Machine-learning estimates, not calculations

1. monoclinic hafnium dioxide (#14), Se_i migration, doubly negative: estimated HSE migration barrier 2 eV
2. LiTaO3 (R3c), As migration by the interstitial mechanism, rhombohedral, charge +5: estimated r²SCAN migration barrier 3.06 eV
3. 3C-carborundum (#216), Si-vacancy-assisted migration of Si-site Ba, doubly positive: surrogate r²SCAN migration barrier 5.58 eV
4. Al2O3 (C2/m), Re migration by the interstitial mechanism, θ-phase, charge +1: estimated r²SCAN migration barrier 1.02 eV
5. zincblende gallium monoarsenide (#216), As-vacancy-assisted migration of As-site F, singly negative: estimated r²SCAN migration barrier 2.48 eV
6. zincblende gallium(III) antimonide (#216), S_i migration, doubly positive: ML-HSE migration barrier 1.05 eV
7. monoclinic zirconium oxide (#14), Co_i migration, singly positive: estimated HSE migration barrier 2.82 eV
8. fcc iridium (#225), Ir-vacancy-assisted migration of Ir-site Ge: ML-r²SCAN migration barrier 2.1 eV
9. ZnS (F-43m), Ge migration by the interstitial mechanism, zinc-blende, charge +4: surrogate r²SCAN migration barrier 1.85 eV
10. zircon-type ZrSiO4 (#141), S_i migration, doubly negative: estimated HSE migration barrier 0.43 eV
11. In2O3 (Ia-3), Br migration by the vacancy mechanism, bixbyite, on O's site, paired with a vacancy of O, charge +3: estimated r²SCAN migration barrier 2.16 eV
12. rhombohedral lanthanum aluminum oxide (#167), S_i migration, doubly negative: ML-HSE migration barrier 1.42 eV
13. bulk 2H-tungsten(IV) selenide (#194), P_i migration, net charge 0: ML-estimated r²SCAN migration barrier 1.02 eV
14. tetragonal tin(II) oxide (#129), Mn_i migration, net charge 0: ML-HSE migration barrier 0.53 eV
15. HfZrO4 (Pc), Ag migration by the interstitial mechanism, ordered ferroelectric, charge 0: ML-predicted r²SCAN migration barrier 1.21 eV
16. ZnSe (F-43m), Fe migration by the vacancy mechanism, zinc-blende, on Zn's site, paired with a vacancy of Zn, charge -2: estimated r²SCAN migration barrier 1.34 eV
17. Ga2O3 (C2/m), H migration by the interstitial mechanism, β-phase, charge -1: surrogate HSE migration barrier 0.95 eV
18. TiSi2 (Fddd), Re migration by the vacancy mechanism, C54, on Si's site, paired with a vacancy of Si: ML-estimated r²SCAN migration barrier 1.83 eV
19. SiO2 (P3221), Br migration by the interstitial mechanism, α-quartz, charge -1: surrogate r²SCAN migration barrier 0.27 eV
20. Ge (Fd-3m), Y migration by the vacancy mechanism, diamond-cubic, on Ge's site, paired with a vacancy of Ge, charge 0: ML-r²SCAN migration barrier 2.02 eV